Estimates for ideal, clean interfaces

At the ML-estimated r2SCAN+rVV10 level, the TiSe(10-10) (P6_3/mmc)/Xe(100) (Fm-3m) interface (remark: this method failed a lab check: work of separation) shows a work of separation per unit area of 0.14 J m⁻².

According to ML-estimated r2SCAN+rVV10, the RuO2(110) (P4_2/mnm)/BaO(100) (Fm-3m) interface (remark: this method failed a lab check: work of separation) has a work of separation per unit area of 0.96 J m⁻².

At the ML-estimated r2SCAN+rVV10 level, Fm-3m Ni(100) on Fm-3m Cu(111) shows a work of separation per unit area of 3.86 J m⁻².

At the ML-estimated r2SCAN+rVV10 level, the Pd7Se4(100) (P2_12_12)/Ti2O(0001) (P-3m1) interface shows a work of separation per unit area of 4.3 J m⁻².

According to ML-estimated r2SCAN+rVV10, the LaTe(100) (Fm-3m)/Bi2OS2(001) (P4/nmm) interface (remark: this method failed a lab check: work of separation) has a work of separation per unit area of 1.31 J m⁻².

According to ML-estimated r2SCAN+rVV10, the NiAl(110) (Pm-3m)/RbO(001) (Immm) interface (remark: this method failed a lab check: work of separation) has a work of separation per unit area of 0.46 J m⁻².

At the ML-estimated r2SCAN+rVV10 level, the Pb(100) (Fm-3m)/ZrIr3(100) (Pm-3m) interface shows a work of separation per unit area of 2.91 J m⁻².

According to ML-estimated r2SCAN+rVV10, the YSi2(11-20) (P6/mmm)/BN(110) (F-43m) interface (remark: this method failed a lab check: work of separation) has a work of separation per unit area of 0.92 J m⁻².

According to ML-estimated r2SCAN+rVV10, the TmOI(001) (P4/nmm)/Cu2ZnSnS4(100) (I-4) interface has a work of separation per unit area of 0.19 J m⁻².

At the ML-estimated r2SCAN+rVV10 level, the Li2S(110) (Fm-3m)/MgMoN2(10-12) (P6_3/mmc) interface shows a work of separation per unit area of 1 J m⁻².

At the ML-estimated r2SCAN+rVV10 level, Ce(001) on CaMoO4(001) (scheelite structure) (remark: this method failed a lab check: a work of adhesion's change between two substrates) shows an interface separation energy of 2.15 J m⁻².

At the ML-estimated r2SCAN+rVV10 level, the Ni3C(11-23) (R-3c)/Ti(0001) (P6_3/mmc) interface shows a work of separation per unit area of 5.9 J m⁻².